## NdUGa3 in R-3c, neutral U monovacancy, U-rich
ML-r²SCAN results
E_f: 2.02 eV